Machine-learning estimates, not calculations

With ML-r2SCAN+rVV10, we obtain for R-3 SbI3(0001) on Pmn21 AgCu2PS4(010) a work of separation W_sep of 0.28 J/m2.
Calculations on I4/mcm Hf2Si(001) on I4/mmm Na4OI2(001) with ML-r2SCAN+rVV10 (remark: this method failed a lab check: work of separation) yield a work of separation W_sep of 0.55 J/m2.
Calculations on Nb5N6(10-10)/LaRh2(100) with ML-r2SCAN+rVV10 yield a work of separation W_sep of 3.6 J/m2.
With ML-r2SCAN+rVV10, we obtain for Nb3Au(110)/RuAl(110) a work of separation W_sep of 4.87 J/m2.
Calculations on AlAs(110)/AgCl(110) with ML-r2SCAN+rVV10 yield a work of separation W_sep of 1.3 J/m2.
Calculations on Li(110)/Mg2Ge(110) with ML-r2SCAN+rVV10 (remark: this method failed a lab check: work of separation) yield a work of separation W_sep of 1.24 J/m2.
Calculations on Ir(111) on MgAl2O4(001) (spinel structure) with ML-r2SCAN+rVV10 (remark: this method failed a lab check: a work of adhesion's change between two substrates) yield a work of separation W_sep of 0.9 J/m2.
Calculations on V3Ge(100)/TiSi2(111) [Fddd] with ML-r2SCAN+rVV10 yield a work of separation W_sep of 3.79 J/m2.